Compound & Space group & System & Theory & Remark & Result \\
\hline
La$_{6}$RuPd$_{2}$ intermetallic & #14 & - & ML-r²SCAN & - & Drude plasma frequency 1.79 eV \\
Ta$_{0.61}$Si$_{0.17}$Zr$_{0.15}$Ti$_{0.07}$O$_{2.3}$ glass & - & - & ML-r2SCAN+rVV10 & a learned potential made the glass & energy of formation from the elements -3.11 eV per atom \\
RaSi$_{2}$Te$_{3}$Se$_{2}$ & #227 & temperature: 300 & ML-r2SCAN+rVV10 & - & directionally averaged lattice thermal conductivity κ$_{l}$ at room temperature for a monoisotopic composition (Peierls–Boltzmann equation, r2SCAN) 0.35 W/mK \\
amorphous Si57K22In21 oxide & - & - & ML-r2SCAN+rVV10 & a learned potential made the glass & elastic modulus 51.7 GPa \\
Nb$_{2}$O$_{5}$ (111) grown on LaP (110) (F$\bar{4}$3m) & - & - & ML-r2SCAN+rVV10 with HSE06 band edges & - & valence band step from LaP to Nb$_{2}$O$_{5}$ -3.09 eV \\
LaWSbO$_{6}$(100) surface & #29 & - & ML-r²SCAN & - & ionization energy 6.73 eV \\
GaCuNi$_{3}$Pd$_{18}$Pt$_{6}$ & #12 & - & ML-r²SCAN & - & compression modulus 197 GPa \\
Co$_{3}$Fe/a-HfO$_{2}$ interface & - & - & ML-r²SCAN & a learned potential made the glass & unrelaxed interfacial separation energy per unit area 2.08 J/m² \\